Machine-learning estimates, not calculations

formula, method, remark, work of separation [J/m²]
Ru (0001) deposited on SnO2 (100), surrogate r2SCAN+rVV10, this method failed a lab check: work of separation, 2.08
Co (0001)/Zr-terminated SrZrO3 (101) stack, surrogate r2SCAN+rVV10, this method failed a lab check: a work of adhesion's change between two substrates, 1.61
Ni3C (01-12) deposited on NaI (110), surrogate r2SCAN+rVV10, this method failed a lab check: work of separation, 0.98
Cmcm Fe3Al2Si4(021) on Ibam V6Si5(110), surrogate r2SCAN+rVV10, -, 3.56
MnPd (110) deposited on Cu3TaS4 (110), surrogate r2SCAN+rVV10, this method failed a lab check: work of separation, 1.29
BaPdS2 (010) deposited on InGaN2 (110) [wurtzite (10-10)], surrogate r2SCAN+rVV10, -, 1.6
Pd (111) deposited on t-HfO2 (100), surrogate r2SCAN+rVV10, this method failed a lab check: work of separation, 1.5
InTe (111) deposited on Ni (100), surrogate r2SCAN+rVV10, -, 2.04
Ar (100) deposited on Hf2N2S (01-11), surrogate r2SCAN+rVV10, -, 0.17
Fe2O3 (10-11) deposited on Ca2Ge (001), surrogate r2SCAN+rVV10, -, 2.58
Ga2AsP (001) [zincblende (100)] deposited on Y2MoO6 (100), surrogate r2SCAN+rVV10, -, 0.94
V3B2 (201) deposited on NiFe2O4 (100) [spinel (110)], surrogate r2SCAN+rVV10, this method failed a lab check: work of separation, 3.13
PtAl (111) deposited on Nd2O2Se (0001), surrogate r2SCAN+rVV10, this method failed a lab check: work of separation, 1.77
Ba2CaWO6 (110) deposited on BaSnO3 (100), surrogate r2SCAN+rVV10, -, 2.98
NbRh3 (110) deposited on GaAs (110), surrogate r2SCAN+rVV10, this method failed a lab check: work of separation, 3.25
Co(0001) on HfGeO4(001) (scheelite structure), surrogate r2SCAN+rVV10, this method failed a lab check: a work of adhesion's change between two substrates, 1.23